Properties predicted by machine learning for possibly hypothetical materials:

Q: What does ML-r2SCAN+rVV10 shifted to the HSE06 gap give for C6H16I4N2Pb [P21/c]?
A: The refractive index along the c axis at 589 nm is 2.1.

Task: estimate the ML-r2SCAN+rVV10 shifted to the HSE06 gap result for orthorhombic ordered ScSI0.5Br0.5 [Pmm2, #25].
Answer: optical absorption coefficient for vertical transitions at a wavelength of 589 nm 0 per μm